Rough figures, taken from calculations and perturbed at random

Within approximate HSE06, the Al_Si-V_N pair in β-Si3N4 is found to have a transition level for -1/-2 relative to the VBM of 4.41 eV.